These calculated values have been blurred a little, so none is exact

Formula; Symmetry; Case; Method; Remark; Result
InP; -; P–C defect pair (P_In–C_P); approximate hybrid DFT (HSE06); -; pairing energy for neutral pair from neutral constituents (energy cost of separating the pair) 1.53 eV
baddeleyite (O₂Zr); -; Sr–Sr defect pair (Sr_Zr–Sr_Zr); approximate hybrid DFT (HSE06); "the host may rearrange around Sr_Zr–Sr_Zr(-2); the host may rearrange around Sr_Zr(0)"; pairing energy for (Sr_Zr-Sr_Zr)²⁻ from Sr_Zr²⁻ + Sr_Zr⁰ (energy cost of separating the pair) 0.76 eV
zinc-blende CSi; -; H–H defect pair (Hᵢ–Hᵢ); approximate hybrid DFT (HSE06); -; pairing energy for (Hᵢ-Hᵢ)²⁺ from Hᵢ⁺ + Hᵢ⁺ (energy cost of separating the pair) -0.42 eV
cubic O₃Y₂; -; vacancy–Hf defect pair (V_Y–Hf_Y); approximate hybrid DFT (HSE06); -; pairing energy for neutral pair from neutral constituents (energy cost of separating the pair) 3.98 eV
β-Ga₂O₃; -; Li–N defect pair (Liᵢ–N_O); approximate hybrid DFT (HSE06); -; (+/0) CTL above the VBM 2.27 eV
baddeleyite-type HfO₂; -; H–F defect pair (Hᵢ–Fᵢ); approximate hybrid DFT (HSE06); F_i–H_i can rearrange into a lower defect; (+/0) CTL above the VBM 0.9 eV
O₂Ti; P4₂/mnm; Cl interstitial migration, rutile, -1 charge state; approximate hybrid DFT (HSE06); "r2SCAN's barrier changed by +0.42 eV from the smaller supercell to the larger, so it may not be converged in the cell's size; In r2SCAN another form that isn't compact lies up to 0.5 eV below the one that the barrier counts from"; 3D migration energy barrier Em 1.27 eV
rutile O₂Sn; -; Ta–N defect pair (Ta_Sn–N_O); approximate hybrid DFT (HSE06); "N_O–Ta_Sn(+6) may not be converged; the host may rearrange around N_O–Ta_Sn(+6); N_O(+5) can rearrange into a lower defect; N_O(+5) may not be converged; the host may rearrange around N_O(+5)"; pairing energy for Fermi level at the valence band maximum (energy cost of separating the pair) -0.51 eV
C; Fd-3m; O on C's site next to S on C's site; approximate hybrid DFT (HSE06); "O_C–S_C(0) has rearranged away from the named sites; O_C–S_C(-1) has rearranged away from the named sites"; (0/-) CTL below the CBM 1.74 eV
Si; Fd-3m; Fe migration by the interstitial mechanism, diamond-cubic, charge +1, unpaired electrons: 3; approximate DFT (r2SCAN); The lowest form's or the saddle's largest moves, in the smaller cell and then in HSE06, add up to over 0.8 Å, so HSE06's value is less sure; 3D migration energy barrier Em 0.6 eV
GaN; -; N–S defect pair (Nᵢ–S_N); approximate hybrid DFT (HSE06); -; (+/0) CTL above the VBM 1.14 eV
wurtzite ZnO; P63mc; Cu on Zn's site next to S on O's site; approximate hybrid DFT (HSE06); Cu_Zn–S_O can rearrange into a lower defect; pairing energy for (Cu_Zn-S_O)²⁺ from Cu_Zn⁺ + S_O⁰ + h⁺ (energy cost of separating the pair) 0.49 eV
N₂OSi₂; Cmc2₁; N-vacancy-assisted migration of N-site S, orthorhombic, +2 charge state; approximate hybrid DFT (HSE06); At the highest saddle the closed shell isn't the lowest electronic state; migration barrier Em in the [0 0 1] direction 4.85 eV
In₂O₃; Ia-3; O-vacancy-assisted migration of O-site S, bixbyite, +2 charge state; approximate DFT (r2SCAN); -; 3D migration energy barrier Em 2.52 eV
quartz (O₂Si); P3₂21; Cu–Sn defect pair (Cuᵢ–Sn_Si); approximate hybrid DFT (HSE06); -; pairing energy for neutral pair from neutral constituents (energy cost of separating the pair) 2.07 eV
α-Al2O3; R-3c; N on O's site next to interstitial H; approximate hybrid DFT (HSE06); -; pairing energy for Fermi level in the middle of the gap (energy cost of separating the pair) 2.32 eV
AlN; -; Si–Hf defect pair (Si_Al–Hf_Al); approximate hybrid DFT (HSE06); -; pairing energy for (Hf_Al-Si_Al)⁰ from Hf_Al⁻ + Si_Al⁺ (energy cost of separating the pair) 1.08 eV
HfZrO4; Pc; La on Zr's site next to Sc on Hf's site, an ordered alloy; approximate hybrid DFT (HSE06); "the host may rearrange around La_Zr–Sc_Hf(+2); the host may rearrange around La_Zr–Sc_Hf(+1)"; (2+/+) CTL above the VBM 0.03 eV
hexagonal La₂O₃; P-3m1; H–vacancy defect pair (Hᵢ–V_O); approximate hybrid DFT (HSE06); -; pairing energy for (V_O-Hᵢ)³⁻ from V_O²⁻ + Hᵢ⁻ (energy cost of separating the pair) -0.1 eV
rhombohedral LaAlO3; R-3c; F on O's site next to Hf on Al's site; approximate hybrid DFT (HSE06); -; pairing energy for (F_O-Hf_Al)⁺ from F_O⁺ + Hf_Al⁺ + e⁻ (energy cost of separating the pair) -0.49 eV
CuAu-I ordered In₀.₅Ga₀.₅As; -; Te–C defect pair (Te_As–C_As), ordered alloy; approximate hybrid DFT (HSE06); -; pairing energy for (C_As-Te_As)⁰ from C_As⁻ + Te_As⁺ (energy cost of separating the pair) 0.34 eV
AsGa; -; vacancy–S defect pair (V_As–S_As); approximate hybrid DFT (HSE06); "S_As–v_As can rearrange into a lower defect; v_As can rearrange into a lower defect"; pairing energy for Fermi level at the valence band maximum (energy cost of separating the pair) 0.06 eV
ZrSiO4; I41/amd; F on O's site next to a vacancy of O; approximate hybrid DFT (HSE06); -; (3+/+) CTL above the VBM 3.07 eV
ZnS; F-43m; In migration by the interstitial mechanism, zinc-blende, charge +3; approximate DFT (r2SCAN); In r2SCAN a form with the displaced host atom further from the guest, or the host further rearranged, lies up to 0.3 eV below the lowest compact form; 3D migration energy barrier Em 1.51 eV
AlAs; F-43m; Sn migration by the interstitial mechanism, zinc-blende, charge 0; approximate DFT (r2SCAN); -; 3D migration energy barrier Em 0.69 eV